ML estimates for possibly hypothetical materials (not first-principles results)

[ML-r²SCAN+U] SrBaMnTiO6 (P4mm): valence-band hole effective mass = 1.53 mₑ
[ML-r²SCAN] Zn6NiPtAu (Imm2): plasma frequency = 6.18 eV
[ML-r²SCAN+rVV10] tetragonal BaMnBiF (P4/nmm), (100) facet, from the bulk band edges: ionization energy = 3.40 eV
[ML-r²SCAN] orthorhombic Zn3Ni7Au14O9 (Fmmm): bulk modulus K = 140 GPa
[an ML model of the study of adsorption in HSE06 (starting from r²SCAN's structures)] orthorhombic ZrCoGe (Pnma), (101) facet: O adsorption energy (HSE06) = -1.95 eV
[ML-r²SCAN+rVV10 with HSE06 band edges] cubic CoSi2(110)/loellingite FeAs2(101) stack (remark: this method failed a lab check): Schottky barrier to the conduction band = 0.69 eV
[ML-r²SCAN with HSE06 band edges] Sc5Si3 in contact with Si(110), with interfacial Pt (remark: this method failed a lab check): Schottky barrier to the conduction band = 0.37 eV
[ML-r²SCAN] orthorhombic Ni5Al2Ge (Cmmm), (171) facet: specific surface energy = 1.74 J/m2
[an ML model of a learned potential] amorphous Si82La11Mo7 oxide: mass per unit volume = 2.73 g/cm³
[ML-r²SCAN] tetragonal V5W4Pt (P4/mmm): plasma frequency = 4.50 eV
[ML-r²SCAN] rhombohedral HfTi3NbZn3O13 (R-3) (remark: without LO-TO splitting): ω_max(Γ) = 760 1/cm
[ML-HSE06] CsScS2 (P63/mmc), interstitial S (remark: further charges may be stable): transition level ε(+1/0) measured from the VBM = 0.41 eV